Output of a DFT surrogate for real and hypothetical materials (not simulated directly)

Formula  Space group  Theory  Total (electronic + ionic) dielectric constant
orthorhombic Sb2O(SeO3)2  Pba2  ML-r2SCAN and r2SCAN+rVV10  14.7
tetragonal LuPO4 (lutetium phosphate)  I4_1/a  ML-r2SCAN  10.8
monoclinic Cu2HgSiSe2S2  C2  ML-r2SCAN  14.5
triclinic BaV2Fe6MoO16  P-1  ML-r2SCAN+U and HSE06  21.1
monoclinic Ba2Al2GeO7  P2_1  ML-r2SCAN  8.7
rhombohedral Pb2Hf7O16  R-3  ML-r2SCAN  32.4
rhombohedral InTiO3  R-3  ML-HSE06  21.9
trigonal Lu2SO6  P321  ML-r2SCANh  12.4
SrLaCuTe3  Pnma  ML-r2SCAN and r2SCAN+rVV10  14.7
CuMgTeSe3O10  P-1  ML-r2SCAN+U and HSE06  8.3
CoBSeAl  Cc  ML-r2SCANh  14.9
monoclinic SrTaCu2As3  Cc  ML-r2SCAN  18.6
rhombohedral LiAc2IrO6  R-3  ML-PBEsol+U  30.6
tetragonal Mg2TiGe2O8  P4bm  ML-r2SCAN  12.3
cubic Co13S24O23  I23  ML-r2SCAN and HSE06  7.1
orthorhombic TaO2At  Cmcm  ML-r2SCAN, with HSE06's ε∞  26.1